Estimates, from a fitted model

Columns: ML-estimated volume per atom [Å³ per atom]; ML-estimated melting point [kelvin]
CsBaO: 43.8, 915
LiGaAu₂: 15.49, 973
Rb3Si2RhO7: 16.14, 1398
Eu₂Ge₂S₅: 23.8, 1297
RbY₂Ag₃Te₅: 30.4, 1231
LaAlFe: 20.9, 1201
Pr₂Ni₃Ge: 17.93, 1373
NaScSe6F2: 23.3, 787